WVCa2O6 (C2/m)
functional: ML-r²SCAN+U
F_vib(600 K): -47 meV per atom

GaCu2Ge (Fm-3m)
functional: ML-r2SCAN
F_vib(600 K): -202 meV per atom

IrAlSe3 (R3m)
functional: ML-r²SCAN+rVV10
F_vib(600 K): -137 meV per atom

DyBi5 (P21/m)
functional: ML-r2SCAN
F_vib(600 K): -295 meV per atom

h-ScMnO3
functional: ML-r²SCAN+U
F_vib(600 K): -28 meV per atom

Bi2SmO4I (P4/mmm)
functional: ML-r2SCAN
F_vib(600 K): -124 meV per atom

MnCaLa2O6 (R-3)
functional: ML-r²SCAN+U
F_vib(600 K): -67 meV per atom

InNiZnO4 (C2/c)
functional: ML-r²SCAN+U
F_vib(600 K): -46 meV per atom

LaAgO2 (R-3m)
functional: ML-r²SCAN+rVV10
F_vib(600 K): -128 meV per atom

CsAlGeO4 (P63/mmc)
functional: ML-r2SCAN
F_vib(600 K): -61 meV per atom

SrPdBi (P63/mmc)
functional: ML-r²SCAN+rVV10
F_vib(600 K): -254 meV per atom

GdTiNbO6 (P3m1)
functional: ML-r2SCAN
F_vib(600 K): -47 meV per atom